{"formula": "Mo(110)/K-terminated KMgF₃(001) stack", "xc": "ML-r²SCAN+rVV10", "remark": "this method failed a lab check", "W_sep [J/m^2]": 0.28}
{"formula": "Pd(001) on Mg-ended MgB2(0001) (aluminium diboride structure)", "xc": "ML-r²SCAN+rVV10", "remark": "this method failed a lab check", "W_sep [J/m^2]": 4.23}
{"formula": "Ca(001)/MgO(001) stack", "xc": "ML-r²SCAN+rVV10", "remark": "this method failed a lab check", "W_sep [J/m^2]": 0.42}
{"formula": "W(110)/O-terminated PtCoO₂(0001) stack", "xc": "ML-r²SCAN+rVV10", "remark": "this method failed a lab check", "W_sep [J/m^2]": 4.54}
{"formula": "Os(0001)/SrHfO₃(001) stack", "xc": "ML-r²SCAN+rVV10", "remark": "this method failed a lab check", "W_sep [J/m^2]": 1.65}
{"formula": "Nb(110)/TaB(101) stack", "xc": "ML-r²SCAN+rVV10", "remark": "this method failed a lab check", "W_sep [J/m^2]": 4.62}
{"formula": "Rh(001)/tungsten carbide-type TaN(10−10) stack", "xc": "ML-r²SCAN+rVV10", "remark": "this method failed a lab check", "W_sep [J/m^2]": 3.29}
{"formula": "Sr(001)/RhSi(001) stack", "xc": "ML-r²SCAN+rVV10", "remark": "this method failed a lab check", "W_sep [J/m^2]": 2.04}
{"formula": "Cu(111)/NiGe(111) stack", "xc": "ML-r²SCAN+rVV10", "remark": "this method failed a lab check", "W_sep [J/m^2]": 2.73}
{"formula": "Pt(111)/graphite-type C(0001) stack", "xc": "ML-r²SCAN+rVV10", "remark": "this method failed a lab check", "W_sep [J/m^2]": 0.60}
{"formula": "Cd(0001)/ThO₂(111) stack", "xc": "ML-r²SCAN+rVV10", "remark": "this method failed a lab check", "W_sep [J/m^2]": 0.57}
{"formula": "Sc(0001)/OsB₂(110) stack", "xc": "ML-r²SCAN+rVV10", "remark": "this method failed a lab check", "W_sep [J/m^2]": 4.75}
{"formula": "Au(001)/B-terminated ScB₂(0001) stack", "xc": "ML-r²SCAN+rVV10", "remark": "this method failed a lab check", "W_sep [J/m^2]": 3.06}
{"formula": "Pd(111)/HfC(001) stack", "xc": "ML-r²SCAN+rVV10", "remark": "this method failed a lab check", "W_sep [J/m^2]": 3.27}
{"formula": "Li(110)/4H-type SiC(10−10) stack", "xc": "ML-r²SCAN+rVV10", "remark": "this method failed a lab check", "W_sep [J/m^2]": 2.45}
{"formula": "RuAl(110)/Zr-terminated CaZrO₃(010) stack", "xc": "ML-r²SCAN+rVV10", "remark": "this method failed a lab check", "W_sep [J/m^2]": 1.57}
{"formula": "Al(111)/ScB₂(10−11) stack", "xc": "ML-r²SCAN+rVV10", "remark": "this method failed a lab check", "W_sep [J/m^2]": 2.41}
{"formula": "Pd(111)/Sc₂O₃(110) stack", "xc": "ML-r²SCAN+rVV10", "remark": "this method failed a lab check", "W_sep [J/m^2]": 1.36}
{"formula": "Pt(111) on Ni2Si(101) (Co2Si structure)", "xc": "ML-r²SCAN+rVV10", "remark": "this method failed a lab check", "W_sep [J/m^2]": 4.15}
{"formula": "Fe(110) on HfO2(−111) (baddeleyite structure)", "xc": "ML-r²SCAN+rVV10", "remark": "this method failed a lab check", "W_sep [J/m^2]": 1.70}
{"formula": "Sn(100) on Sr-ended SrHfO3(101) (orthorhombic perovskite structure)", "xc": "ML-r²SCAN+rVV10", "remark": "this method failed a lab check", "W_sep [J/m^2]": 0.74}
{"formula": "RuAl(110)/ScN(001) stack", "xc": "ML-r²SCAN+rVV10", "remark": "this method failed a lab check", "W_sep [J/m^2]": 1.95}
{"formula": "RuAl(110)/Sn-terminated SrSnO₃(010) stack", "xc": "ML-r²SCAN+rVV10", "remark": "this method failed a lab check", "W_sep [J/m^2]": 2.23}
{"formula": "Ce(001)/CaF₂(110) stack", "xc": "ML-r²SCAN+rVV10", "remark": "this method failed a lab check", "W_sep [J/m^2]": 0.76}
{"formula": "Sb(0001) on PtSi(210) (MnP structure)", "xc": "ML-r²SCAN+rVV10", "remark": "this method failed a lab check", "W_sep [J/m^2]": 0.99}
{"formula": "CuAu(101)/β-silicon nitride-type Si₃N₄(0001) stack", "xc": "ML-r²SCAN+rVV10", "remark": "this method failed a lab check", "W_sep [J/m^2]": 1.43}
{"formula": "Bi(0001) on Y2Si2O7(110) (thortveitite structure)", "xc": "ML-r²SCAN+rVV10", "remark": "this method failed a lab check", "W_sep [J/m^2]": 0.35}
{"formula": "In(101)/B-terminated VB₂(0001) stack", "xc": "ML-r²SCAN+rVV10", "remark": "this method failed a lab check", "W_sep [J/m^2]": 1.88}
{"formula": "Ba(110) on CaZrO3(001) (orthorhombic perovskite structure)", "xc": "ML-r²SCAN+rVV10", "remark": "this method failed a lab check", "W_sep [J/m^2]": 0.90}
{"formula": "Tl(0001)/Si-terminated RuSi(111) stack", "xc": "ML-r²SCAN+rVV10", "remark": "this method failed a lab check", "W_sep [J/m^2]": 1.47}
{"formula": "K(110) on Ca-ended CaTiO3(010) (orthorhombic perovskite structure)", "xc": "ML-r²SCAN+rVV10", "remark": "this method failed a lab check", "W_sep [J/m^2]": 0.45}
{"formula": "Al3Sc(111) on VC(001) (rock salt structure)", "xc": "ML-r²SCAN+rVV10", "remark": "this method failed a lab check", "W_sep [J/m^2]": 2.09}